Rough figures, taken from calculations and perturbed at random

Compound	Symmetry	System	Functional	Remark	Result
SrTiO3	-	S_O + V_O complex [+2], tetragonal	approximate HSE06	-	migration barrier (in all three dimensions) 0.57 eV
wurtzite GaN	-	complex of an As atom occupying a N site and a Ca atom occupying a Ga site	approximate HSE06	As_N–Ca_Ga can rearrange into a lower defect	fixed-charge binding energy for As_N(+1) + Ca_Ga(+1) + h⁺ → As_N–Ca_Ga(+3) 2.23 eV
low quartz (SiO2)	-	Sn_Si substitutional defect next to O at an interstitial site	approximate HSE06	-	E_C − ε(+1/0) 5.98 eV
hafnon, HfSiO4	-	Y on Hf's site next to interstitial H	approximate HSE06	-	energy of the 0/-2 transition above the valence band top 4.87 eV
HfZrO4	Pc	one Ta atom in place of a host Hf atom as a nearest neighbour of the C_O substitutional defect, an ordered alloy	approximate HSE06	some electrons of C_O–Ta_Hf(-5) may be the host's own; some electrons of Ta_Hf(-3) may be the host's own	pair binding energy at total charge -5 -0.24 eV
4H-SiC	-	interstitial O atom in charge state 0	approximate r2SCAN	-	energy barrier for diffusion (excluding formation) (within the (0 0 1) plane) 3.29 eV
zinc-blende ZnS	-	Mg on the Zn site paired with a Zn vacancy in the -2 charge state	approximate r2SCAN	-	long-range migration barrier (in all three dimensions) 1.04 eV
zinc-blende GaP	F-43m	single O atom replacing P in the first coordination shell of substitutional O on the P site	approximate HSE06	the host may rearrange around O_P–O_P(0)	+2/0 level relative to the VBM 0.82 eV